ML-DFT-r2SCAN gives La2PtZn5 in Cmcm a percentage of solar radiation absorbed by an opaque slab of 33 %.
ML-DFT-r2SCAN predicts that BiPd9Sc2 in P4/mmm has a percentage of solar radiation absorbed by an opaque slab of 42 %.
ML-DFT-r2SCAN predicts that Ag4Al2Mg2V in C2/m has a percentage of solar radiation absorbed by an opaque slab of 36 %.
ML-DFT-r2SCAN predicts that LaThN in P-3m1 has a percentage of solar radiation absorbed by an opaque slab of 37 %.
ML-DFT-r2SCAN predicts that Al2NiZr in R-3m has a percentage of solar radiation absorbed by an opaque slab of 46 %.
ML-DFT-r2SCAN predicts that Y2Zr3Al4Pd5 in Amm2 has a percentage of solar radiation absorbed by an opaque slab of 44 %.
ML-r²SCAN+rVV10 gives As3SiTe3Zr6 in C2/m a percentage of solar radiation absorbed by an opaque slab of 53 %.
ML-DFT-r2SCAN predicts that BaMg4Ag in Pmma has a percentage of solar radiation absorbed by an opaque slab of 30 %.
ML-DFT-r2SCAN predicts that As4GeNi in P2_1/c has a percentage of solar radiation absorbed by an opaque slab of 40 %.
ML-DFT-r2SCAN predicts that Sc4NiRu2Sn in R-3m has a percentage of solar radiation absorbed by an opaque slab of 45 %.
ML-DFT-r2SCAN gives Ir2Mn8Mo8Ta13W in P4/mmm a percentage of solar radiation absorbed by an opaque slab of 38 %.
ML-DFT-r2SCAN gives Ca3Ge4Pt4 in Immm a percentage of solar radiation absorbed by an opaque slab of 40 %.
ML-DFT-r2SCAN predicts that Ga4LaPd6Y in P6_3/mmc has a percentage of solar radiation absorbed by an opaque slab of 37 %.
ML-DFT-r2SCAN predicts that CoGeP4 in P31m has a percentage of solar radiation absorbed by an opaque slab of 54 %.
ML-DFT-r2SCAN gives Al2Au3Ca in C2/m a percentage of solar radiation absorbed by an opaque slab of 30 %.
ML-DFT-r2SCAN predicts that AlCu4Y in F-43m has a percentage of solar radiation absorbed by an opaque slab of 34 %.
ML-DFT-r2SCAN predicts that Ag5Au5La2Y3 in Cmmm has a percentage of solar radiation absorbed by an opaque slab of 36 %.
ML-DFT-r2SCAN gives HgSe6Ta3 in P6_3/mcm a percentage of solar radiation absorbed by an opaque slab of 69 %.
ML-DFT-r2SCAN gives Co2La5Np3 in Cmcm a percentage of solar radiation absorbed by an opaque slab of 36 %.
ML-DFT-r2SCAN gives CuSi3Sr in Cmmm a percentage of solar radiation absorbed by an opaque slab of 44 %.
ML-DFT-r2SCAN predicts that Mg7Sb in C2/m has a percentage of solar radiation absorbed by an opaque slab of 20 %.
ML-DFT-r2SCAN predicts that Ca3Mg2Sc3Ga2 in P21/m has a percentage of solar radiation absorbed by an opaque slab of 41 %.
ML-DFT-r2SCAN predicts that Cu5La12Sb in R-3 has a percentage of solar radiation absorbed by an opaque slab of 36 %.
ML-DFT-r2SCAN gives Mg9Rh3Sn12Te2 in P-62m a percentage of solar radiation absorbed by an opaque slab of 37 %.
ML-r²SCAN+rVV10 predicts that CaLaCu2Sb2 in P-3m1 has a percentage of solar radiation absorbed by an opaque slab of 57 %.
ML-DFT-r2SCAN predicts that Hf4AuGeC2 in P-6m2 has a percentage of solar radiation absorbed by an opaque slab of 44 %.
ML-DFT-r2SCAN gives GeSn2 in Cmce a percentage of solar radiation absorbed by an opaque slab of 38 %.
ML-DFT-r2SCAN predicts that GaFe2Co4Ni3 in Pmm2 has a percentage of solar radiation absorbed by an opaque slab of 34 %.
ML-DFT-r2SCAN gives HfMo4V5 in P4/mmm a percentage of solar radiation absorbed by an opaque slab of 34 %.
ML-r²SCAN+rVV10 gives Bi2La2Sr in I4/mmm a percentage of solar radiation absorbed by an opaque slab of 62 %.
ML-DFT-r2SCAN predicts that Co2MgSn in Fm-3m has a percentage of solar radiation absorbed by an opaque slab of 47 %.
ML-DFT-r2SCAN predicts that GeIn2LaPt in I4mm has a percentage of solar radiation absorbed by an opaque slab of 43 %.